Estimates for ideal, clean interfaces

1. Pm(0001) with a MoP(101̄1) overlayer: ML-predicted r²SCAN+rVV10 work of separation 3.2 J/m²
2. rhombohedral CuAlO₂(011̄2) with a CrB(111) overlayer: ML-predicted r²SCAN+rVV10 (remark: this method failed a lab check: work of separation) work of separation 1.5 J/m²
3. Cr₃Si(100) with a ScSe(100) overlayer: ML-predicted r²SCAN+rVV10 work of separation 2.1 J/m²
4. In₄Se₃(010) with a β-Co(111) overlayer: ML-predicted r²SCAN+rVV10 (remark: this method failed a lab check: work of separation) work of separation 0.9 J/m²